Estimates, from a fitted model

ML-estimated high-frequency dielectric constant
DyO4Sb: 3.82
FeZn2S3: 5.9
Mg3Al2In2Ge3Sb10: 13.3
GePdSe3 (C2/m, monoclinic): 9.3
Sn0.18Ge0.82S: 11.2
Cu0.2525Li0.0445Ag0.736In1.011Te1.956: 9.1
As2O8SrZr: 3.17
GaK6Li3Sb4 (P63/mmc, hexagonal): 6.4
F6LaSb: 2.67
Al0.28In0.038C0.002Ga0.68N: 4.81
Al0.64In0.13Ga0.069B0.161N: 4.46
S9SeSr7Zn3: 4.91
B3Cu4ErO12Sr2: 3.69
Pb1.83Mg0.2Nb1.8O6.39 (Fd-3m, cubic): 5.7
Ag2H6RbS3: 3.67
P42/mnm KLiZn2O3: 3.22
Nd4Cr3O15: 4.21
AlS3Sm: 6.8
As2Mg: 8.7
K0.95Cs0.05N3: 2.70
Ag0.04Na0.96Cl: 2.30
GeLiO5Sb: 3.21
CdSb2: 16.7
Fe7GdO12: 6.2